Machine-learning estimates, not calculations

β-gallium oxide, Li–B complex (Li$_\text{i}$–B$_\text{Ga}$) by ML-HSE06 => E$_b$ (isolated defects minus complex) for (B$_\text{Ga}$-Li$_\text{i}$) (q = +1) formed from B$_\text{Ga}$ (q = 0) + Li$_\text{i}$ (q = +1) 0.5 eV